* Bi3Zn4Tl6Sb3As2Se13 [#10]: ML-DFT-r2SCAN formation energy -0.45 eV/atom
* glassy As52S48: ML-r2SCAN with HSE06's shift (remark: a learned potential made the glass; this method failed a lab check) predicted Tauc gap 1.73 eV
* Al5Cu3Ba2 [#72]: ML-DFT-r2SCAN predicted band gap 0.00 eV
* amorphous Si51Mg38Al11 oxide: ML-DFT-r2SCAN (remark: a learned potential made the glass) static dielectric constant 6.57